Machine-learning estimates, not calculations

formula & symmetry & case & theory & remark & result \\
\hline
monoclinic HfO2 & - & nearest-neighbour configuration of substitutional Ta on the Hf site and B substituting for Hf & estimated HSE06 & shallow levels aren't counted & E_C − ε(-1/-2) 0.62 eV \\
monoclinic ZrO2 & P21/c & F-on-O substitution paired with N at an interstitial site at nearest-neighbour distance & ML-predicted HSE06 & shallow levels aren't counted & E_C − ε(+4/+3) 4.32 eV \\